# Values estimated by a neural network for real and hypothetical materials (not first-principles results)

Calculations on a neutral O vacancy in AgErO2 (space group R-3m) (O-rich) with ML-DFT-HSE06 yield a defect formation energy of 4.6 eV.
With ML-DFT-r2SCAN, we obtain for a neutral Au vacancy in La2Mn2NiAu7 (space group C2/m) (Au-rich) a defect formation energy of 1.0 eV.
Calculations on a neutral missing C atom in CPu<sub>2</sub>S (space group R-3m, No. 166) (C-rich chemical potentials) with ML-r²SCAN+rVV10 yield a defect formation energy of 1.2 eV.
Calculations on a neutral missing Mo atom in Mo<sub>6</sub>O<sub>20</sub>Zr (space group C2, No. 5) (Mo-rich chemical potentials) with ML-DFT-r2SCAN yield a defect formation energy of 10.8 eV.
Calculations on a neutral Sc vacancy in Sc3PtC4 (space group Immm) (Sc-rich) with ML-DFT-r2SCAN yield a defect formation energy of 4.1 eV.
Calculations on a neutral missing Al atom in AlCu<sub>2</sub>Mg<sub>2</sub>PtSc<sub>2</sub> (space group P-3m1, No. 164) (Al-rich chemical potentials) with ML-DFT-r2SCAN yield a defect formation energy of 2.3 eV.
Calculations on a neutral missing Co atom in Co<sub>4</sub>In<sub>3</sub>Si (space group P4/mmm, No. 123) (Co-rich chemical potentials) with ML-DFT-r2SCAN yield a defect formation energy of -0.2 eV.
Calculations on a neutral V vacancy in Zr5VC6 (space group C2/m) (V-rich) with ML-DFT-r2SCAN yield a defect formation energy of 5.0 eV.
With ML-DFT-r2SCAN, we obtain for a neutral Li vacancy in LiAsSe2 (space group P1) (Li-rich) a defect formation energy of 2.8 eV.
With ML-DFT-r2SCAN, we obtain for a neutral missing S atom in Ag<sub>2</sub>Al<sub>2</sub>STe<sub>3</sub> (space group C2, No. 5) (S-rich chemical potentials) a defect formation energy of 2.9 eV.
Calculations on a neutral missing Ga atom in As<sub>2</sub>Ga<sub>2</sub>SnV<sub>4</sub> (space group I4/m, No. 87) (Ga-rich chemical potentials) with ML-DFT-r2SCAN yield a defect formation energy of 1.5 eV.
With ML-DFT-r2SCAN, we obtain for a neutral Ni vacancy in Ni2Sn5 (space group P-3m1) (Ni-rich) a defect formation energy of 0.9 eV.
With ML-DFT-r2SCAN, we obtain for a neutral Ru vacancy in Cd4Sc2RuSbO12 (space group C2/m) (Ru-rich) a defect formation energy of 9.1 eV.
Calculations on a neutral missing S atom in Ga<sub>2</sub>Nd<sub>8</sub>S<sub>9</sub>Sb<sub>2</sub>Se<sub>9</sub> (space group P-1, No. 2) (S-rich chemical potentials) with ML-r²SCAN+rVV10 yield a defect formation energy of 2.9 eV.
Calculations on a neutral Sc vacancy in Sc6CO6 (space group R-3m) (Sc-rich) with ML-DFT-r2SCAN yield a defect formation energy of 1.5 eV.
Calculations on a neutral missing Hf atom in HfRh<sub>6</sub>Sc<sub>5</sub> (space group Cmmm, No. 65) (Hf-rich chemical potentials) with ML-DFT-r2SCAN yield a defect formation energy of 2.8 eV.
With ML-r²SCAN+rVV10, we obtain for a neutral missing Sn atom in BiCu<sub>3</sub>S<sub>4</sub>Sn (space group P3m1, No. 156) (Sn-rich chemical potentials) a defect formation energy of 0.8 eV.
Calculations on a neutral Pt vacancy in Mg2FePt9 (space group P4/mmm) (Pt-rich) with ML-DFT-r2SCAN yield a defect formation energy of 1.4 eV.
With ML-DFT-r2SCAN, we obtain for a neutral missing Ba atom in BaO<sub>3</sub>Pa (space group P2<sub>1</sub>/c, No. 14) (Ba-rich chemical potentials) a defect formation energy of 2.1 eV.
Calculations on a neutral missing Pt atom in AgHfPt<sub>6</sub> (space group P4/mmm, No. 123) (Pt-rich chemical potentials) with ML-DFT-r2SCAN yield a defect formation energy of 1.2 eV.
Calculations on a neutral missing F atom in F<sub>7</sub>KLa<sub>2</sub> (space group Cmmm, No. 65) (F-rich chemical potentials) with ML-DFT-r2SCAN yield a defect formation energy of 6.3 eV.
With ML-DFT-r2SCAN, we obtain for a neutral missing O atom in Ca<sub>10</sub>O<sub>3</sub>Sb<sub>4</sub> (space group I4/mmm, No. 139) (O-rich chemical potentials) a defect formation energy of 6.4 eV.
With ML-DFT-r2SCAN, we obtain for a neutral missing B atom in BNTi<sub>3</sub> (space group Pm-3m, No. 221) (B-rich chemical potentials) a defect formation energy of 2.1 eV.
With ML-r²SCAN+rVV10, we obtain for a neutral missing In atom in AsInY<sub>2</sub> (space group Cmcm, No. 63) (In-rich chemical potentials) a defect formation energy of 2.2 eV.
With ML-DFT-r2SCAN, we obtain for a neutral missing Fe atom in B<sub>6</sub>Fe<sub>2</sub>Nd<sub>5</sub> (space group R-3m, No. 166) (Fe-rich chemical potentials) a defect formation energy of 1.5 eV.
Calculations on a neutral missing Pt atom in Pd<sub>2</sub>PtRhV<sub>2</sub> (space group Pmc2<sub>1</sub>, No. 26) (Pt-rich chemical potentials) with ML-DFT-r2SCAN yield a defect formation energy of 2.7 eV.
Calculations on a neutral missing Nb atom in FeNb<sub>2</sub>OsSb<sub>2</sub> (space group P-4m2, No. 115) (Nb-rich chemical potentials) with ML-r²SCAN+rVV10 yield a defect formation energy of 3.1 eV.
With ML-r²SCAN+U, we obtain for a neutral missing O atom in Cu<sub>2</sub>O<sub>2</sub>Tl (space group Imma, No. 74) (O-rich chemical potentials) a defect formation energy of 2.5 eV.
Calculations on a neutral missing Co atom in Co<sub>3</sub>Mo<sub>4</sub>Ti (space group R-3m, No. 166) (Co-rich chemical potentials) with ML-DFT-r2SCAN yield a defect formation energy of 1.7 eV.
Calculations on a neutral missing Al atom in Al<sub>2</sub>Ga<sub>4</sub>Sn (space group P-1, No. 2) (Al-rich chemical potentials) with ML-DFT-r2SCAN yield a defect formation energy of 0.3 eV.
With ML-DFT-r2SCAN, we obtain for a neutral Fe vacancy in Li2FeAsS4 (space group I-42m) (Fe-rich) a defect formation energy of 2.2 eV.
Calculations on a neutral Ni vacancy in NdNiB (space group P4/nmm) (Ni-rich) with ML-DFT-r2SCAN yield a defect formation energy of 2.0 eV.